These calculated values have been blurred a little, so none is exact

We ran approximate r2SCAN on diffusion of the Ca_{In}-V_{In} complex in cubic indium sesquioxide (Ia-3) (bixbyite, net charge -4) (remark: The guest and the vacancy have formal charges of one sign, so they may repel, and be kept together only by the definition) and found that its migration barrier for 3D diffusion is 1.85 eV.
When the Be_{B}-Be_{B} associate in hexagonal boron nitride is calculated with approximate HSE06, the E_CBM - E(0/1−) is 4.91 eV.